Formula	Symmetry	System	Functional	Remark	Result
strontium gold silicide Sr₂Au₁₂Si₇	P6̄	point defect V(Au)×	ML-r2SCAN	-	M_tot(with vacancy) − M_tot(pristine) 0.001 Bohr magnetons
indium yttrium arsenide In₃YAs₄	Cmmm	-	ML-r2SCAN	-	Debye temperature TD 273 K
Na-Ta compound Na₃Ta₄	I4/mmm	-	ML-r2SCAN	-	bare conduction-electron plasma energy Ep 3.60 eV
Zr-Cu-Pd compound Zr₂CuPd	Cmcm	-	ML-r2SCAN	-	universal elastic anisotropy (AU) 1.89
WPt₃Co₃Mn₃Ti₄	Pnma	-	ML-r2SCAN	-	resistivity–mean free path product along the worst axis 41.4 ×10⁻¹⁶ Ω m²
TiRu–Si(100) interface	-	-	ML-r²SCAN with HSE06 band edges	this method failed a lab check	hole injection barrier 0.71 eV
protactinium indium antimonide Pa₁₀In₃Sb₃	P6̄2m	-	ML-r2SCAN	-	imaginary part of the interband dielectric function at 2 eV 23.7
Y₆CoSi₃Ag₃Rh₂	R3̄m	-	ML-r2SCAN	-	best-axis ρλ 25.5 ×10⁻¹⁶ Ω m²